Table 1. Selected properties of YO0.14Se0.56H1.6. ML-estimated C44: 50.0 GPa